# Approximate values from a learned model for known or invented materials (not first-principles results)

ML-r²SCAN with HSE06's shift run on amorphous Sr51Ba40Zr9 oxynitride with 34% N (remark: a learned potential made the glass; this method failed a lab check) finished: refractive index at 633 nm = 2.148
ML-r²SCAN+rVV10 run on Ba2PdGe2 in C2/m, (100) surface finished: tensile surface stress averaged over directions = 0.53 N/m
ML-r2SCAN meta-GGA run on rhombohedral strontium iridium germanide Sr2IrGe in R3m, no. 160 finished: reflectance (450 nm) = 45.9 %
ML-r2SCAN meta-GGA run on tetragonal intermetallic CoTc2Pt in P4mm, no. 99 finished: mean sound speed = 3.54 km/s
ML-r2SCAN meta-GGA run on tetragonal intermetallic Mg4PdIn3 in P4/mmm, no. 123 finished: unscreened plasma energy of free electrons = 7.58 eV
ML-r2SCAN meta-GGA run on Cu2AuSi in Imm2 finished: interband ε2 (1.5 eV) = 25.2
ML-r2SCAN meta-GGA run on trigonal Be9H4N5Ti16 in P-3m1, no. 164, neutral N vacancy (VN) finished: change of the net moment by a vacancy = 0.001 μB
ML-r2SCAN meta-GGA run on monoclinic HoKO17P6 in Cc, no. 9 finished: Debye temperature of the mean phonon frequency = 1009 K